Compound, Theory, Remark, Formation energy [eV/atom]
Zr₀.₈₃La₀.₁₇O₁.₂₈N₀.₄₃ glass, ML-r2SCAN+rVV10, a learned potential made the glass, -3.15
Ge₅₀Te₃₁Se₁₃Si₆ glass, ML-r2SCAN+rVV10, a learned potential made the glass, 0.03
Ta₂O₅-WO₃ glass (molar ratio 48.1:51.9), ML-r2SCAN+rVV10, a learned potential made the glass, -2.71
amorphous Sb25Te33Se42, ML-r2SCAN+rVV10, a learned potential made the glass, -0.05
amorphous Fe53Al28Ba19 oxide, ML-r2SCAN+rVV10, a learned potential made the glass, -2.68
Ge₄₅S₃₅Si₂₀ glass, ML-r2SCAN+rVV10, a learned potential made the glass, -0.16
Ag₄₇S₃₅Ge₁₈ glass, ML-r2SCAN+rVV10, a learned potential made the glass, -0.05
Hf₀.₇₂Si₀.₁₇Mg₀.₁₁O₀.₇₆N₀.₇₆ glass, ML-r2SCAN+rVV10, a learned potential made the glass, -2.51
amorphous N oxynitride with 10% N, ML-r2SCAN+rVV10, a learned potential made the glass, -0.97
"SiO₂-TeO₂ glass (25 mol% TeO₂, balance SiO₂)", ML-r2SCAN+rVV10, a learned potential made the glass, -2.48
amorphous Si74B22P4 oxide, ML-r2SCAN+rVV10, a learned potential made the glass, -2.86
Zr₃₇N₃₂H₃₁ glass (mass density 3.081 g cm⁻³), ML-r2SCAN+rVV10, a learned potential made the glass, -0.94
H₈₄Ti₁₀N₆ glass (mass density 3.162 g cm⁻³), ML-r2SCAN+rVV10, a learned potential made the glass, 0.13
amorphous Al88Pb12 oxide, ML-r2SCAN+rVV10, a learned potential made the glass, -3.04
Hf₀.₅Lu₀.₃₉Si₀.₁₁O₀.₅₆N₀.₈₃ glass, ML-r2SCAN+rVV10, a learned potential made the glass, -2.43
amorphous Zn67Sn30Ta3 oxide, ML-r2SCAN+rVV10, a learned potential made the glass, -1.70
amorphous In48La39Al13 oxide, ML-r2SCAN+rVV10, a learned potential made the glass, -2.75
amorphous Sr65Li35 oxide, ML-r2SCAN+rVV10, a learned potential made the glass, -2.63
Zr₈₇Nb₁₀N₃ glass (mass density 3.096 g cm⁻³), ML-r2SCAN+rVV10, a learned potential made the glass, 0.23
amorphous Ta67C16H13O4 at 2.457 g/cm³, ML-r2SCAN+rVV10, a learned potential made the glass, -0.08
amorphous La46Si39Ti9Ta6 oxide, ML-r2SCAN+rVV10, a learned potential made the glass, -3.44
Si₃₇Fe₃₃N₃₀ glass (mass density 2.550 g cm⁻³), ML-r2SCAN+rVV10, a learned potential made the glass, -0.29
amorphous Cr41Al39B20 oxide, ML-r2SCAN+rVV10, a learned potential made the glass, -2.59
La₂O₃-TiO₂-Al₂O₃ glass (molar ratio 52.4:38.7:8.9), ML-r2SCAN+rVV10, a learned potential made the glass, -3.62